Estimated by a model fitted to DFT

Task: estimate the ML-estimated HSE06 result for the F_O-S_N pair in orthorhombic Si2N2O.
Answer: fixed-charge binding energy (q = +2) -0.48 eV

Q: What does ML-estimated HSE06 give for a single Sn atom replacing C with the P_Si substitutional defect as its nearest neighbour in 4H-SiC?
A: The energy gain upon P_Si(+1) + Sn_C(0) → P_Si–Sn_C(+1) is 0.54 eV.

Task: estimate the ML-estimated HSE06 result for a Ni atom at an interstitial site beside Cd in place of one Ga atom in zinc-blende GaAs.
Answer: stabilization energy of the pair in Cd_Ga(-1) + Ni_i(0) → Cd_Ga–Ni_i(-1) 0.18 eV

Q: What does estimated HSE06 give for the P_O-Y_Hf pair in monoclinic HfO2?
A: The neutral binding energy is 2.59 eV.

Task: estimate the ML-predicted HSE06 result for the F_Ge-Sn_Ge complex in germanium.
Answer: energy gain upon F_Ge(0) + Sn_Ge(0) → F_Ge–Sn_Ge(0) 0.73 eV

Task: estimate the ML-HSE06 result for C on O's site next to Te on O's site in wurtzite ZnO in P63mc.
Answer: defect-pair binding energy for C_O(+1) + Te_O(0) → C_O–Te_O(+1) 1.32 eV

Task: estimate the ML-HSE06 result for an interstitial F atom next to Si occupying one B site in h-BN in P63/mmc.
Answer: pair binding energy for a Fermi level at the conduction band's bottom 0.19 eV

Task: estimate the ML-HSE06 result for the Be_Ga-S_P complex in zinc-blende GaP.
Answer: binding energy (positive if they attract) (between neutral defects) 2.86 eV

Task: estimate the surrogate HSE06 result for the N-on-O substitution and one Na atom in an interstitial position side by side in HfZrO4 in Pc (an ordered alloy).
Answer: neutral complex dissociation energy 3.79 eV

Task: estimate the ML-estimated HSE06 result for the Al_In substitutional defect paired with substitutional S on the O site at nearest-neighbour distance in bixbyite In2O3 in Ia-3.
Answer: binding energy evaluated at mid-gap 0.76 eV

Task: estimate the ML-predicted HSE06 result for a nearest-neighbor pair of an extra, interstitial oxygen atom and a lithium interstitial in monoclinic ZrO2 in P21/c.
Answer: binding energy (positive if they attract) (Li_i(+1) + O_i(+1) → Li_i–O_i(+2)) -0.03 eV

Q: What does ML-estimated HSE06 give for the first-neighbour pair formed by a single C atom replacing Si and the Li_i defect in α-quartz SiO2?
A: The charge-conserving binding energy for C_Si(0) + Li_i(0) → C_Si–Li_i(0) is 1.89 eV.

Q: What does ML-predicted HSE06 give for F on O's site next to Zn on Ti's site in tetragonal SrTiO3?
A: The binding energy (positive if they attract) (F_O(+1) + Zn_Ti(-2) → F_O–Zn_Ti(-1)) is 0.22 eV.

Q: What does ML-HSE06 give for Cu on the Ga sublattice next to interstitial Co in wurtzite GaN?
A: The fixed-charge binding energy (q = -1) is 1.67 eV.

Q: What does ML-estimated HSE06 give for a Fe atom at an interstitial site beside Cl on the O site in β-Ga2O3?
A: The pair binding energy (Cl_O(+1) + Fe_i(0) → Cl_O–Fe_i(+1)) is 0.02 eV.

Task: estimate the estimated HSE06 result for the nearest-neighbour configuration of the Ti_La substitutional defect and a single As atom replacing Al in rhombohedral LaAlO3.
Answer: binding energy of the pair in charge state -3 0.38 eV

Task: estimate the estimated HSE06 result for the C_Al-Na_i pair in α-Al2O3.
Answer: binding energy (positive if they attract) (C_Al(-3) + Na_i(-1) → C_Al–Na_i(-4)) 4.17 eV

Task: estimate the estimated HSE06 result for a complex of substitutional phosphorus on the silicon sublattice and interstitial silicon in diamond cubic Si in Fd-3m.
Answer: binding energy for P_Si(+1) + Si_i(-1) + e⁻ → P_Si–Si_i(-1) 1.51 eV

Task: estimate the estimated HSE06 result for F on P's site next to Zr on In's site in zinc-blende InP.
Answer: binding energy (positive if they attract) (between neutral defects) 0.59 eV

Q: What does surrogate HSE06 give for an interstitial F atom immediately neighbouring substitutional La on the W site in 2H-WS2 in P63/mmc?
A: The E_B (neutral) is 1.27 eV.

Q: What does ML-estimated HSE06 give for Ag on Mo's site next to La on Mo's site in bulk 2H-MoS2?
A: The binding energy evaluated at mid-gap is 0.45 eV.